Estimates for ideal, clean interfaces

{"compound": "V(110) on N-ended Ti3AlN(001) (antiperovskite structure)", "method": "ML-predicted r²SCAN+rVV10", "remark": "this method has passed no lab check, and failed one on pairs that react", "ideal work of separation [J/m²]": 3.98}
{"compound": "YSi2 (001) (I41/amd) on a Ga (111) (Cmce) substrate", "method": "ML-predicted r²SCAN+rVV10", "ideal work of separation [J/m²]": 1.62}
{"compound": "Cr3C (010) (Pnma) on a SrPd5 (11-21) (P6/mmm) substrate", "method": "ML-predicted r²SCAN+rVV10", "ideal work of separation [J/m²]": 4.5}
{"compound": "Ti2GaC (0001) (P63/mmc) on a Pm (0001) (P63/mmc) substrate", "method": "ML-predicted r²SCAN+rVV10", "ideal work of separation [J/m²]": 3.11}
{"compound": "Zr (0001) (P63/mmc) on an YCrO3 (001) (Pnma) substrate", "method": "ML-predicted r²SCAN+rVV10", "remark": "this method failed a lab check: work of separation", "ideal work of separation [J/m²]": 3.59}
{"compound": "Nb2Se9 (001) (P-1) on a BiOF (001) (P4/nmm) substrate", "method": "ML-predicted r²SCAN+rVV10", "ideal work of separation [J/m²]": 0.2}
{"compound": "R-3m Ti8C5(01-12) on P-4m2 CdZnTe2(112) [zincblende (110)]", "method": "ML-predicted r²SCAN+rVV10", "remark": "this method failed a lab check: work of separation", "ideal work of separation [J/m²]": 1.46}
{"compound": "P-6m2 MoC(10-11) on P63mc CdSe(0001)B", "method": "ML-predicted r²SCAN+rVV10", "remark": "this method failed a lab check: work of separation", "ideal work of separation [J/m²]": 1.99}
{"compound": "NiSi2 (111) (Fm-3m) on an In (101) (I4/mmm) substrate", "method": "ML-predicted r²SCAN+rVV10", "ideal work of separation [J/m²]": 1.3}
{"compound": "Pd2Si (11-21) (P-62m) on a SrGa4O7 (100) (C2/c) substrate", "method": "ML-predicted r²SCAN+rVV10", "remark": "this method failed a lab check: work of separation", "ideal work of separation [J/m²]": 1.88}
{"compound": "MoSi2 (001) (I4/mmm) on a Nb6C5 (11-1) (C2/m) substrate", "method": "ML-predicted r²SCAN+rVV10", "ideal work of separation [J/m²]": 3.25}
{"compound": "W5Si3-type W5Si3 (101)–AgMg (110) interface", "method": "ML-predicted r²SCAN+rVV10", "remark": "this method has passed no lab check, and failed one on pairs that react", "ideal work of separation [J/m²]": 2.51}
{"compound": "Ti2AlN (0001) (P63/mmc) on a Ta2Ni (211) (I4/mcm) substrate", "method": "ML-predicted r²SCAN+rVV10", "ideal work of separation [J/m²]": 5.04}
{"compound": "TiIr3 (110) (Pm-3m) on a MoO3 (100) (Pnma) substrate", "method": "ML-predicted r²SCAN+rVV10", "remark": "this method failed a lab check: work of separation", "ideal work of separation [J/m²]": 2.05}
{"compound": "SnTe (110) (Fm-3m) on a ThS2 (100) (Pnma) substrate", "method": "ML-predicted r²SCAN+rVV10", "ideal work of separation [J/m²]": 0.43}
{"compound": "MgBr2 (0001) (P-3m1) on a BAs (111)B (F-43m) substrate", "method": "ML-predicted r²SCAN+rVV10", "ideal work of separation [J/m²]": 0.21}
{"compound": "Pnma TiSi(001) on Pbam Y4C5(110)", "method": "ML-predicted r²SCAN+rVV10", "ideal work of separation [J/m²]": 2.77}
{"compound": "Pm-3m TmAu(110) on R-3c Al2O3(01-12)", "method": "ML-predicted r²SCAN+rVV10", "remark": "this method failed a lab check: work of separation", "ideal work of separation [J/m²]": 1.9}
{"compound": "ZrTe (10-11) (P-6m2) on a NaHoS2 (0001) (R-3m) substrate", "method": "ML-predicted r²SCAN+rVV10", "remark": "this method failed a lab check: work of separation", "ideal work of separation [J/m²]": 1.03}
{"compound": "Ni3N (10-11) (P6322) on a TaN (10-10) (P-62m) substrate", "method": "ML-predicted r²SCAN+rVV10", "ideal work of separation [J/m²]": 4.46}
{"compound": "Ag (100) (Fm-3m) on a RbTmS2 (0001) (R-3m) substrate", "method": "ML-predicted r²SCAN+rVV10", "remark": "this method failed a lab check: work of separation", "ideal work of separation [J/m²]": 0.3}
{"compound": "WC (10-10) (P-6m2) on a LuS (100) (Fm-3m) substrate", "method": "ML-predicted r²SCAN+rVV10", "ideal work of separation [J/m²]": 3.18}
{"compound": "TiAlN2 (001) (P4/mmm) [rock salt (100)] on a MoC (10-10) (P-6m2) substrate", "method": "ML-predicted r²SCAN+rVV10", "ideal work of separation [J/m²]": 4.55}
{"compound": "BaCeO3 (001) (Pnma) on a SrBi2O4 (100) (C2/m) substrate", "method": "ML-predicted r²SCAN+rVV10", "ideal work of separation [J/m²]": 0.53}
{"compound": "Fe (110) (Im-3m) on a TeO2 (100) (P41212) substrate", "method": "ML-predicted r²SCAN+rVV10", "remark": "this method failed a lab check: work of separation", "ideal work of separation [J/m²]": 1.45}
{"compound": "Fd-3m LaNi2(111) on Fm-3m KCl(110)", "method": "ML-predicted r²SCAN+rVV10", "remark": "this method failed a lab check: work of separation", "ideal work of separation [J/m²]": 0.43}
{"compound": "Co2B (211) (I4/mcm) on a BiOF (001) (P4/nmm) substrate", "method": "ML-predicted r²SCAN+rVV10", "remark": "this method failed a lab check: work of separation", "ideal work of separation [J/m²]": 0.88}
{"compound": "ZrTe2 (0001) (P-3m1) on a RuAl2 (001) (Fddd) substrate", "method": "ML-predicted r²SCAN+rVV10", "remark": "this method failed a lab check: work of separation", "ideal work of separation [J/m²]": 0.8}
{"compound": "Fe (111) (Im-3m) on a MoO2 (001) (P42/mnm) substrate", "method": "ML-predicted r²SCAN+rVV10", "ideal work of separation [J/m²]": 2.62}
{"compound": "Pbca PdSe2(001) on Pnma SrZrO3(101)", "method": "ML-predicted r²SCAN+rVV10", "ideal work of separation [J/m²]": 0.63}
{"compound": "Pt3Ge (101) (I4/mcm) on a CaS (100) (Fm-3m) substrate", "method": "ML-predicted r²SCAN+rVV10", "remark": "this method failed a lab check: work of separation", "ideal work of separation [J/m²]": 1.14}
{"compound": "Mo3Ga (110) (Pm-3n) on a RbBr (100) (Fm-3m) substrate", "method": "ML-predicted r²SCAN+rVV10", "remark": "this method failed a lab check: work of separation", "ideal work of separation [J/m²]": 0.67}